Calculated results with some random noise added

According to approximate hybrid DFT (HSE06), a pair made of Al at a substitutional site and N at a substitutional site (Al_C–N_C) in cubic diamond (carbon) has an E(-/2-) - E_VBM of 4.99 eV.
According to approximate hybrid DFT (HSE06), N on O's site next to interstitial H in bixbyite In2O3 (space group Ia-3) (remark: N_O–H_i(+6) is lower with its parts further apart; N_O–H_i(+6) may not be converged; N_O–H_i(+4) may not be converged; the host may rearrange around N_O–H_i(+6)) has an E(6+/4+) - E_VBM of 0.52 eV.
According to approximate hybrid DFT (HSE06), C on O's site next to Sr on Hf's site in monoclinic HfO2 (space group P21/c) (remark: the host may rearrange around C_O–Sr_Hf(+1)) has an E(+/-) - E_VBM of 3.7 eV.
At the approximate hybrid DFT (HSE06) level, a vacant Si site (Vac_Si) in beta-trisilicon tetranitride (remark: v_Si(-4) may not be converged; v_Si can rearrange into a lower defect) shows an E(3-/4-) - E_VBM of 3.56 eV.
At the approximate hybrid DFT (HSE06) level, a pair made of Zn at a substitutional site and interstitial Si (Zn_Si–Si_i) in elemental silicon (remark: Zn_Si–Si_i(+2) has rearranged away from the named sites; Zn_Si–Si_i(+1) has rearranged away from the named sites) shows an E(2+/+) - E_VBM of 0.84 eV.
At the approximate hybrid DFT (HSE06) level, a pair made of Li replacing Ga and Zn replacing Ga (Li_Ga–Zn_Ga) in gallium mononitride shows an E(-/2-) - E_VBM of 0.86 eV.
According to approximate hybrid DFT (HSE06), a pair made of C replacing O and Sr replacing Hf (C_O–Sr_Hf) in ordered Hf0.5Zr0.5O2 (space group No. 7) (an ordered alloy) has an E(3-/4-) - E_VBM of 4.23 eV.
At the approximate hybrid DFT (HSE06) level, a pair made of Mg replacing Si and a vacant Si site (Mg_Si–Vac_Si) in 4H-carborundum (remark: Mg_Si–v_Si(-1) can rearrange into a lower defect; the host may rearrange around Mg_Si–v_Si(-1); Mg_Si–v_Si(-2) can rearrange into a lower defect; Mg_Si–v_Si can rearrange into a lower defect) shows an E(-/2-) - E_VBM of 1.31 eV.
According to approximate hybrid DFT (HSE06), P on Te's site next to a vacancy of Te in zinc-blende CdTe (space group F-43m) (remark: the host may rearrange around P_Te–v_Te(-1)) has an E(+/-) - E_VBM of 1.49 eV.